compound & symmetry & system & theory & remark & (0/-) acceptor level above the valence band [eV] \\
\hline
scandium oxide (Sc2O3) & #206 & substitutional F impurity at the O site (F(O)) & ML-HSE06 hybrid DFT & further charges may be stable & 5.5 \\
RbCdBr3 & C2/c & Br vacancy & ML-r2SCAN+rVV10 with HSE06 band edges & further charges may be stable & 3.0 \\
yttrium arsenate (YAsO4) & #141 & substitutional S impurity at the O site (S(O)) & ML-HSE06 hybrid DFT & further charges may be stable & 5.3 \\
Mo2SeS3 & #156 & Mo vacancy (V(Mo)) & ML-HSE06 hybrid DFT & further charges may be stable & 0.5 \\
Hf2RuPdBi2 & #122 & substitutional Pb impurity at the Bi site (Pb(Bi)) & ML-r2SCAN with HSE06 band edges & further charges may be stable & 0.0 \\
CuAlSnSe4 & #82 & substitutional Sb impurity at the Sn site (Sb(Sn)) & ML-HSE06 hybrid DFT & further charges may be stable & 1.2 \\
ruthenium monosilicide (RuSi) & #198 & substitutional Rh impurity at the Si site (Rh(Si)) & ML-HSE06 hybrid DFT & further charges may be stable & 0.3 \\
SrFeSbO5 & #15 & Fe-on-Sr antisite (Fe(Sr)) & ML-r2SCAN with HSE06 band edges & further charges may be stable & 3.6 \\
ZnBe3Se4 & P-43m & Se vacancy & ML-r2SCAN with HSE06 band edges & further charges may be stable & 2.8 \\
BiSbTe3 & #160 & substitutional Pb impurity at the Bi site (Pb(Bi)) & ML-r2SCAN+rVV10 with HSE06 band edges & further charges may be stable & 0.0 \\
tin selenide (SnSe) & #62 & substitutional Mn impurity at the Sn site (Mn(Sn)) & ML-DD-RSH-CAM & further charges may be stable & 0.9 \\
HgZn3Te4 & #26 & substitutional Sc impurity at the Zn site (Sc(Zn)) & ML-r2SCAN with HSE06 band edges & further charges may be stable & 1.5 \\
SrLaAgSeS2 & #63 & Ag-on-La antisite (Ag(La)) & ML-HSE06 hybrid DFT & further charges may be stable & 0.5 \\
In7GaAs6P2 & P21/m & O on P's site & ML-HSE06 hybrid DFT & further charges may be stable & 0.7 \\
RbC4N5 & #14 & Rb vacancy (V(Rb)) & ML-r2SCAN with HSE06 band edges & further charges may be stable & 1.8 \\
YGaO3 & #61 & Y vacancy (V(Y)) & ML-r2SCAN with HSE06 band edges & further charges may be stable & 1.5 \\
titanium dioxide (TiO2) & #60 & substitutional N impurity at the O site (N(O)) & ML-r2SCAN with HSE06 band edges & further charges may be stable & 1.7 \\
Zn2Ge2AsP3 & #5 & substitutional Al impurity at the Ge site (Al(Ge)) & ML-HSE06 hybrid DFT & further charges may be stable & 0.0 \\
BaAgSb & #194 & substitutional Sn impurity at the Sb site (Sn(Sb)) & ML-HSE06 hybrid DFT & further charges may be stable & 0.0 \\
CsAsSe2 & #61 & substitutional C impurity at the As site (C(As)) & ML-DD-RSH-CAM & further charges may be stable & 1.2 \\
W3Te2Po4 & P-6m2 & Te on W's site & ML-HSE06 hybrid DFT & further charges may be stable & 0.7 \\
MgCd3Te4 & #121 & substitutional Li impurity at the Mg site (Li(Mg)) & ML-HSE06 hybrid DFT & further charges may be stable & 0.1 \\
Ag2In2Se3S & C2 & Se on In's site & ML-HSE06 hybrid DFT & further charges may be stable & 0.8 \\
K2MnRh2S6 & #1 & substitutional Li impurity at the Mn site (Li(Mn)) & ML-HSE06 hybrid DFT & further charges may be stable & 0.5 \\
lanthanum indate (LaInO3) & #62 & substitutional S impurity at the O site (S(O)) & ML-r2SCAN with HSE06 band edges & further charges may be stable & 4.4 \\
GaScO3 & #62 & O vacancy (V(O)) & ML-r2SCAN with HSE06 band edges & further charges may be stable & 5.3 \\
aluminum phosphide (AlP) & #216 & substitutional Be impurity at the Al site (Be(Al)) & ML-r2SCAN with HSE06 band edges & further charges may be stable & 0.2 \\
MgZn7O8 & #156 & substitutional Cu impurity at the Mg site (Cu(Mg)) & ML-DD-RSH-CAM & further charges may be stable & 4.1 \\
Mg3BeTe4 & #215 & substitutional N impurity at the Te site (N(Te)) & ML-r2SCAN+rVV10 with HSE06 band edges & further charges may be stable & 0.4 \\
Be2FeS3 & #9 & S vacancy (V(S)) & ML-DD-RSH-CAM & further charges may be stable & 2.8 \\
arsenic telluride (As2Te3) & #14 & As-on-Te antisite (As(Te)) & ML-HSE06 hybrid DFT & further charges may be stable & 0.3 \\
GaAsSe4 & #82 & native As interstitial (As(i)) & ML-r2SCAN+rVV10 with HSE06 band edges & further charges may be stable & 1.1 \\